Estimates, from a fitted model

Columns: ML-estimated stiffness coefficient C11 [GPa]; ML-estimated volume per atom [Å³]; ML-estimated Vickers hardness H_V [GPa]; ML-estimated thermal conductivity λ [W/(cm K)]
silicon monotelluride (SiTe), 84, 26.9, 2.58, 0.0389
Rb2Sr3I2Cl6, 38.6, 34.9, 0.467, 0.0071
MnSiCu2, 153, 12.33, 4.29, 0.269
GdFeTeO6, 257, 12.50, 7.5, 0.0484
La0.95Ce0.05AgSb2 (lanthanum cerium silver antimonide), 121, 26.2, 2.23, 0.195
La0.74P0.26, 77, 30.0, 1.97, 0.074
HoCo2O2C, 301, 11.26, 8.8, 0.0418
HfCW, 451, 13.65, 11.2, 0.286
Pt0.25Rh0.75, 395, 14.05, 0.95, 1.24
Mn3Co2(GeS4)3 (Ia-3d, #230), 95, 19.64, 3.56, 0.0181
CaPd, 82, 21.8, 1.58, 1.23
Cs2BiI2Br3, 21.7, 42.5, 0.467, 0.00228
VTaNb intermetallic (Im-3m, #229), 254, 16.85, 3.65, 0.199
Re3P7 (rhenium phosphide), 364, 14.59, 15.1, 0.176
Nd2SeS2, 113, 25.4, 2.93, 0.0228
K0.9108Ag0.0792TiO2 (potassium silver titanium oxide), 164, 14.19, 5.8, 0.0282